Machine-learning estimates (not simulated directly).

| Formula | Symmetry | System | Functional | Remark | Result |
|---|---|---|---|---|---|
| BiMo2S4Cl3 | I-4 | Pt at the S position (Pt_S) | ML-r2SCAN+rVV10, against HSE06's band edges | - | trap depth of the deepest defect level, relative to the nearest band edge 0.60 eV |
| ZnInAlTe4 | P1 | - | ML-r2SCAN | - | piezoelectric stress coefficient e_33 maximized over crystal orientation 0.13 C m⁻² |
| β-LiGaO2 | - | - | ML-r2SCAN | - | max. phonon frequency 766 cm-1 |
| Pd3Se8 | R-3 | - | ML-r2SCAN | - | T_lum (film thickness 10 nm) 39.0 % |
| Ti3TaRh | C2/m | - | ML-r2SCAN | - | maximum ρλ over the transport axes 23.4 ×10⁻¹⁶ Ω m² |
| RbNiO2 | C2/c | - | ML-r2SCAN | - | estimated direct band gap 1.15 eV |
| Y2IrZn | P2_1/m | - | ML-r2SCAN | - | site magnetic moment (max.) 0.069 μ_B |
| Tb3SiF3 | I4_132 | - | ML-r2SCAN+rVV10 | - | longitudinal acoustic velocity 4.34 km s⁻¹ |
| LaNiGe3 | I4mm | - | ML-r2SCAN | probably metallic, and in good metals electrons carry most of the heat | glass limit of κ_lat 0.796 W/(m K) |
| P8H13CdCl2W5O4 | P-1 | - | ML-r2SCAN+rVV10 | - | estimated V(∂E_g^dir/∂V) 0.50 eV |
| Ag2ZnSiS2Se2 | C2 | - | ML-r2SCAN+rVV10 | - | crystallographic density D_x 4.98 g/cc |
| Ce(HPaO3)2 | P-3m1 | - | ML-r2SCAN+rVV10 | - | splitting between the lowest and second-lowest conduction bands 0.04 eV |